Estimates from a network trained on simulations for real and hypothetical materials

Compound	Space group	Method	Plasma frequency [eV]
Ru$_2$InSb$_5$	P2$_1$	ML-r2SCAN+rVV10	0.98
Er2Al4V2Ni20O	Pm	ML-r2SCAN	1.93
Rh$_3$CaZn$_8$	P3m1	ML-r2SCAN	3.46
Ti$_4$Ni$_2$SbTe	I4mm	ML-r2SCAN	2.33
LaMn$_{12}$Sn$_5$Ir$_4$	Fm-3m	ML-r2SCAN	1.93
TiCoB$_4$	P6/mmm	ML-r2SCAN	2.94
Zn$_5$Rh$_2$Ag	I4/mcm	ML-r2SCAN	5.05
Sc$_4$Ir$_5$Ga	P4/mmm	ML-r2SCAN	3.21
Fe$_2$GaAl	Fm-3m	ML-r2SCAN	3.95
Bi$_6$AsO$_{12}$	R-3	ML-r2SCAN	1.29
La$_2$Pd$_3$Ag$_4$	Pmma	ML-r2SCAN	3.44
Y$_2$GaSn$_2$	C2/m	ML-r2SCAN	2.26
TaNbZn12Ir6	Fm-3m	ML-r2SCAN	2.79
LaMg$_4$Zn	Pmma	ML-r2SCAN	3.05
Ti3Ni2Os	P4/mmm	ML-r2SCAN	3.62
PdRhCu$_2$	P4mm	ML-r2SCAN	5.45
EuMo(PO4)2	P1	ML-r2SCAN+U	0.34
Mg$_4$Sn$_3$Pd	Pmmm	ML-r2SCAN	7.99
YHfPt4Ga2	P-6m2	ML-r2SCAN	4.59
Y$_3$Mg$_2$AlIn	Pmmn	ML-r2SCAN	2.57
La$_2$Cu$_3$AgGe$_4$	P6$_3$/mmc	ML-r2SCAN	4.02
VNi$_2$Ir$_2$	C2/m	ML-r2SCAN	3.98
Sr$_2$Ta$_3$Ga$_3$Ru$_2$Pt	R3m	ML-r2SCAN	2.02
Al$_3$Si$_2$Ni$_2$Pd	R-3m	ML-r2SCAN	5.61